Estimated by a model fitted to DFT

Within surrogate r2SCAN+rVV10, face-centered cubic Ni(100)/C15 PrMg2(110) is found to have a work of separation W_sep of 3.4 J m⁻².